Estimated by a model fitted to DFT

MoS2, Cu_i in charge state +2, bulk 2H; ML-predicted r2SCAN; hopping barrier for long-range diffusion 0.71 eV
ZnS, mobile interstitial Mo [0], zinc-blende; surrogate r2SCAN; rate-limiting migration barrier 1.14 eV
Sc2O3, vacancy-assisted Te on O sites (with V_O) [0], bixbyite; ML-HSE06; diffusion barrier 4.03 eV
zinc-blende AlAs, tantalum substituting for aluminum next to a Te_As substitution; ML-HSE06 (remark: shallow levels aren't counted); +2/+1 charge-state transition energy above the VBM 0.76 eV
diamond (C), N substituting for C paired with a Li interstitial; ML-estimated HSE06; binding energy (positive if they attract) (N_C(+1) + Li_i(+1) → N_C–Li_i(+2)) -0.99 eV
β-Si3N4, single P atom replacing N immediately neighbouring the O_i defect; ML-estimated HSE06 (remark: shallow levels aren't counted); distance of the 0/-2 level below the conduction band 2.56 eV
silicon, Co_i-F_i pair; ML-predicted HSE06; complex binding energy with E_F at mid-gap 0.48 eV
wurtzite ZnO, vacancy of Zn next to interstitial Li; surrogate HSE06; Fermi-level-dependent binding energy at the conduction band's bottom 2.51 eV
θ-Al2O3, single C atom replacing Al in the first coordination shell of the Br-on-O substitution; ML-predicted HSE06 (remark: shallow levels aren't counted); +1/0 charge-state transition energy above the VBM 4.02 eV
β-Ga2O3, substitutional N on the O sublattice paired with an extra, interstitial Fe atom; ML-estimated HSE06; binding energy (positive if they attract) (N_O(+1) + Fe_i(+2) → N_O–Fe_i(+3)) -0.24 eV
InGaZnO4 (P2/m), complex of Hf at an In site and substitutional O on the Ga sublattice, an ordered alloy; ML-predicted HSE06; binding energy for all-neutral constituents 1.13 eV
zircon, ZrSiO4, one Na atom in place of a host Zr atom immediately neighbouring the Ni interstitial; estimated HSE06; energy gain upon Na_Zr(-3) + Ni_i(+1) → Na_Zr–Ni_i(-2) 1.99 eV
monoclinic HfO2 (P21/c), B on Hf's site next to a vacancy of Hf; surrogate HSE06 (remark: shallow levels aren't counted); thermodynamic -1/-3 level above the valence band 2.04 eV
cubic Y2O3 (Ia-3), Sn substituting for Y directly beside substitutional Ge on the Y site; surrogate HSE06 (remark: shallow levels aren't counted); transition level above valence band (-3/-4) 5.47 eV
hexagonal La2O3, P-on-La substitution and interstitial Fe on neighbouring sites; ML-estimated HSE06 (remark: shallow levels aren't counted); thermodynamic charge transition level (+4/+3) from the valence band 2.4 eV
α-quartz SiO2, complex of antimony in place of one silicon atom and a Na_i interstitial; ML-predicted HSE06 (remark: shallow levels aren't counted); 0/-2 ionization level above the VBM 7.08 eV
YF3 (Pnma), interstitial Zr with charge +2, orthorhombic; ML-predicted HSE06; diffusion barrier 1.75 eV
alpha-BeO, Zn_Be substitutional defect with Zn on the Be sublattice as its nearest neighbour; ML-predicted HSE06; defect-pair binding energy for Zn_Be(+1) + Zn_Be(+1) → Zn_Be–Zn_Be(+2) -0.53 eV
zinc-blende SiGe, oxygen atom occupying a germanium site beside gold replacing a silicon atom, an ordered alloy; ML-HSE06; binding energy evaluated at the conduction band's bottom 1.36 eV
cuprite (Cu2O), interstitial iron beside beryllium on the copper site; ML-HSE06 (remark: shallow levels aren't counted); energy of the +2/+1 transition below the conduction band bottom 1.54 eV
monoclinic ZrO2, Se_O-V_O pair with charge +2; ML-estimated HSE06; migration barrier 2.54 eV
CaF2, K_int(+1), fluorite-type; ML-predicted r2SCAN; migration barrier 2 eV
zinc-blende GaP, 0 state of interstitially diffusing Be; ML-predicted HSE06; long-range migration barrier 0.84 eV
zinc-blende GaAs, F on As's site next to Re on Ga's site; ML-estimated HSE06; binding energy of the complex formed via F_As(0) + Re_Ga(-1) → F_As–Re_Ga(-1) 1.02 eV